Learned estimates of DFT results (not calculations)

Within ML-r²SCAN+rVV10 with HSE06 band edges, Si on Sb's site in ZnSnSb2 [I-42d] (in the growth that favours it most) (remark: further charges may be stable) is found to have a formation energy E<sub>f</sub> of the defect with charge +1 for a Fermi level at the top of the valence band of 1.8 eV.
A Ga-on-Zn substitution (Ga<sub>Zn</sub>) in Be<sub>2</sub>ZnSe<sub>3</sub> [Cc] (in the growth regime where the defect forms most readily) was studied in ML-r²SCAN with HSE06 band edges (remark: further charges may be stable), where its formation energy E<sub>f</sub> of the defect with charge +1 for a Fermi level at the top of the valence band equals -1.2 eV.
S on As's site in Y2AlAs2Ir [F-43m] (in the growth that favours it most) was studied in ML-r²SCAN with HSE06 band edges (remark: further charges may be stable), where its formation energy E<sub>f</sub> of the defect with charge +1 for a Fermi level at the top of the valence band equals 0.7 eV.
Pb on Bi's site in Zr2Pt2GaBi [I-42d] (in the growth that favours it most) was studied in ML-r²SCAN with HSE06 band edges (remark: further charges may be stable), where its formation energy E<sub>f</sub> of the defect with charge +1 for a Fermi level at the top of the valence band equals 0.8 eV.
Within ML-r²SCAN with HSE06 band edges, a Se-on-O antisite defect (Se<sub>O</sub>) in Y<sub>3</sub>ONSe<sub>2</sub> [C2/m] (in the growth regime where the defect forms most readily) (remark: further charges may be stable) is found to have a formation energy E<sub>f</sub> of the defect with charge +1 for a Fermi level at the top of the valence band of 1.5 eV.
An Al-on-Mg substitution (Al<sub>Mg</sub>) in MgSi<sub>7</sub>P<sub>2</sub> [I-4m2] (in the growth regime where the defect forms most readily) was studied in ML-r²SCAN with HSE06 band edges (remark: further charges may be stable), where its formation energy E<sub>f</sub> of the defect with charge +1 for a Fermi level at the top of the valence band equals -0.4 eV.
Within ML-r²SCAN with HSE06 band edges, a La-on-O substitution (La<sub>O</sub>) in ErKO<sub>2</sub> [R-3m] (in the growth regime where the defect forms most readily) (remark: further charges may be stable) is found to have a formation energy E<sub>f</sub> of the defect with charge +1 for a Fermi level at the top of the valence band of 2.7 eV.
Within ML-r²SCAN+rVV10 with HSE06 band edges, a Re monovacancy (V<sub>Re</sub>) in rhenium selenide sulfide [P-6m2] (in the growth regime where the defect forms most readily) (remark: further charges may be stable) is found to have a formation energy E<sub>f</sub> of the defect with charge +1 for a Fermi level at the top of the valence band of 2.6 eV.
A native O interstitial (O<sub>i</sub>) in NiCsP<sub>3</sub>O<sub>9</sub> [R3] (in the growth regime where the defect forms most readily) was studied in ML-r²SCAN with HSE06 band edges (remark: further charges may be stable), where its formation energy E<sub>f</sub> of the defect with charge +1 for a Fermi level at the top of the valence band equals 1.5 eV.
A S-on-F substitution (S<sub>F</sub>) in boron(III) fluoride [Pnma] (in the growth regime where the defect forms most readily) was studied in ML-r²SCAN with HSE06 band edges (remark: further charges may be stable), where its formation energy E<sub>f</sub> of the defect with charge +1 for a Fermi level at the top of the valence band equals -1.1 eV.
An Er-on-Al substitution (Er<sub>Al</sub>) in Al<sub>3</sub>Sr<sub>3</sub>As<sub>5</sub> [R-3c] (in the growth regime where the defect forms most readily) was studied in ML-r²SCAN+rVV10 with HSE06 band edges (remark: further charges may be stable), where its formation energy E<sub>f</sub> of the defect with charge +1 for a Fermi level at the top of the valence band equals 1.2 eV.
A Mg-on-Ge substitution (Mg<sub>Ge</sub>) in Sr<sub>3</sub>GeO<sub>5</sub> [P4/ncc] (in the growth regime where the defect forms most readily) was studied in ML-r²SCAN with HSE06 band edges (remark: further charges may be stable), where its formation energy E<sub>f</sub> of the defect with charge +1 for a Fermi level at the top of the valence band equals 2.0 eV.
Within ML-r²SCAN with HSE06 band edges, Al on Mg's site in SrMg5As4 [C2/m] (in the growth that favours it most) (remark: further charges may be stable) is found to have a formation energy E<sub>f</sub> of the defect with charge +1 for a Fermi level at the top of the valence band of -0.5 eV.
Cr on P's site in Na2AgPS4 [Pm] (in the growth that favours it most) was studied in ML-r²SCAN+rVV10 with HSE06 band edges (remark: further charges may be stable), where its formation energy E<sub>f</sub> of the defect with charge +1 for a Fermi level at the top of the valence band equals 0.6 eV.
An Al-on-Cd substitution (Al<sub>Cd</sub>) in SnCdAg<sub>2</sub>Se<sub>3</sub>S [Cm] (in the growth regime where the defect forms most readily) was studied in ML-r²SCAN+rVV10 with HSE06 band edges (remark: further charges may be stable), where its formation energy E<sub>f</sub> of the defect with charge +1 for a Fermi level at the top of the valence band equals 0.2 eV.
Within ML-r²SCAN with HSE06 band edges, an interstitial H atom (H<sub>i</sub>) in carborundum [P3m1] (in the growth regime where the defect forms most readily) (remark: further charges may be stable) is found to have a formation energy E<sub>f</sub> of the defect with charge +1 for a Fermi level at the top of the valence band of 1.2 eV.
Al on Mg's site in Mg3N2 [Ia-3] (in the growth that favours it most) was studied in ML-r²SCAN with HSE06 band edges (remark: further charges may be stable), where its formation energy E<sub>f</sub> of the defect with charge +1 for a Fermi level at the top of the valence band equals -2.0 eV.
Within ML-r²SCAN with HSE06 band edges, a S-on-O substitution (S<sub>O</sub>) in PtP<sub>2</sub>O<sub>6</sub> [Pmna] (in the growth regime where the defect forms most readily) (remark: further charges may be stable) is found to have a formation energy E<sub>f</sub> of the defect with charge +1 for a Fermi level at the top of the valence band of 1.5 eV.
A F-on-Te substitution (F<sub>Te</sub>) in Ga<sub>3</sub>Cu<sub>3</sub>Te<sub>4</sub>Se<sub>2</sub> [C2] (in the growth regime where the defect forms most readily) was studied in ML-r²SCAN+rVV10 with HSE06 band edges (remark: further charges may be stable), where its formation energy E<sub>f</sub> of the defect with charge +1 for a Fermi level at the top of the valence band equals 1.4 eV.
Within ML-r²SCAN with HSE06 band edges, substitutional Tm on the Ga site in GaSr3N3 [P6_3/m] (in the growth environment that most promotes this defect) (remark: further charges may be stable) is found to have a formation energy E<sub>f</sub> of the defect with charge +1 for a Fermi level at the top of the valence band of 1.1 eV.
Within ML-r²SCAN+rVV10 with HSE06 band edges, a Sb-on-Al antisite defect (Sb<sub>Al</sub>) in ordered Ga<sub>0.5</sub>Al<sub>0.5</sub>Sb [I-42d] (in the growth regime where the defect forms most readily) (remark: further charges may be stable) is found to have a formation energy E<sub>f</sub> of the defect with charge +1 for a Fermi level at the top of the valence band of 0.9 eV.
A F-on-S substitution (F<sub>S</sub>) in Ag<sub>4</sub>P<sub>2</sub>S<sub>7</sub> [C2/c] (in the growth regime where the defect forms most readily) was studied in ML-r²SCAN with HSE06 band edges (remark: further charges may be stable), where its formation energy E<sub>f</sub> of the defect with charge +1 for a Fermi level at the top of the valence band equals -0.2 eV.
A Ti monovacancy (V<sub>Ti</sub>) in calcium titanium trioxide [I4<sub>1</sub>/a] (in the growth regime where the defect forms most readily) was studied in ML-r²SCAN with HSE06 band edges (remark: further charges may be stable), where its formation energy E<sub>f</sub> of the defect with charge +1 for a Fermi level at the top of the valence band equals 3.9 eV.
A Se-on-As substitution (Se<sub>As</sub>) in Al<sub>2</sub>K<sub>3</sub>As<sub>3</sub> [P2<sub>1</sub>/m] (in the growth regime where the defect forms most readily) was studied in ML-r²SCAN+rVV10 with HSE06 band edges (remark: further charges may be stable), where its formation energy E<sub>f</sub> of the defect with charge +1 for a Fermi level at the top of the valence band equals -0.3 eV.
A Ge-on-B substitution (Ge<sub>B</sub>) in boron monophosphide [F-43m] (in the growth regime where the defect forms most readily) was studied in ML-r²SCAN with HSE06 band edges (remark: further charges may be stable), where its formation energy E<sub>f</sub> of the defect with charge +1 for a Fermi level at the top of the valence band equals 1.0 eV.
Within ML-r²SCAN+rVV10 with HSE06 band edges, a Bi-on-Pb substitution (Bi<sub>Pb</sub>) in lead monotelluride [Fm-3m] (in the growth regime where the defect forms most readily) (remark: further charges may be stable) is found to have a formation energy E<sub>f</sub> of the defect with charge +1 for a Fermi level at the top of the valence band of -0.5 eV.
Within ML-r²SCAN with HSE06 band edges, a K-on-Ba substitution (K<sub>Ba</sub>) in barium zirconium oxide [I4/mcm] (in the growth regime where the defect forms most readily) (remark: further charges may be stable) is found to have a formation energy E<sub>f</sub> of the defect with charge +1 for a Fermi level at the top of the valence band of 1.0 eV.
An interstitial H atom (H<sub>i</sub>) in gallium sesquiselenide [Cc] (in the growth regime where the defect forms most readily) was studied in ML-r²SCAN with HSE06 band edges (remark: further charges may be stable), where its formation energy E<sub>f</sub> of the defect with charge +1 for a Fermi level at the top of the valence band equals 0.3 eV.
A Ce-on-Sn substitution (Ce<sub>Sn</sub>) in Sn<sub>2</sub>InBi<sub>3</sub>Se<sub>8</sub> [C2/m] (in the growth regime where the defect forms most readily) was studied in ML-r²SCAN+rVV10 with HSE06 band edges (remark: further charges may be stable), where its formation energy E<sub>f</sub> of the defect with charge +1 for a Fermi level at the top of the valence band equals 0.1 eV.
La on Na's site in K3Na3Sb2 [R-3m] (in the growth that favours it most) was studied in ML-r²SCAN+rVV10 with HSE06 band edges (remark: further charges may be stable), where its formation energy E<sub>f</sub> of the defect with charge +1 for a Fermi level at the top of the valence band equals 0.2 eV.
Within ML-r²SCAN+rVV10 with HSE06 band edges, Cl on Se's site in SiSe2 [P21/c] (in the growth that favours it most) (remark: further charges may be stable) is found to have a formation energy E<sub>f</sub> of the defect with charge +1 for a Fermi level at the top of the valence band of -0.3 eV.
Within ML-r²SCAN+rVV10 with HSE06 band edges, a C-on-O substitution (C<sub>O</sub>) in Y<sub>2</sub>O<sub>2</sub>Po [C2/c] (in the growth regime where the defect forms most readily) (remark: further charges may be stable) is found to have a formation energy E<sub>f</sub> of the defect with charge +1 for a Fermi level at the top of the valence band of 3.2 eV.